1. TiSnO4 (space group I41md), As on Sn's site: ML-HSE06 hybrid DFT (remark: further charges may be stable) E(+/0) - E_VBM 2.99 eV